{"compound": "LaPr2Ga5PtO14", "space_group": "C2/c", "method": "ML-HSE06", "remark": "4f levels left out", "predicted band gap [eV]": 3.99}
{"compound": "GaCrF5", "space_group": "C2/c", "method": "ML-HSE06", "predicted band gap [eV]": 3.70}